Estimated by a model fitted to DFT

cubic Laves phase ZrW2(111) grown on monoclinic NbTe2(20-1) by ML-predicted r2SCAN+rVV10 -> W_sep 2.43 J/m²
I4/mmm WSi2(110) on I4/mmm Dy2O2Te(101) by ML-predicted r2SCAN+rVV10 (remark: this method failed a lab check: work of separation) -> W_sep 1.3 J/m²
cubic MgSe(100) grown on tetragonal BaSrTi2O6(110) [perovskite (100)] by ML-predicted r2SCAN+rVV10 -> W_sep 0.95 J/m²
I41md NbAs(001) on P6222 NbGe2(0001) by ML-predicted r2SCAN+rVV10 -> W_sep 4.48 J/m²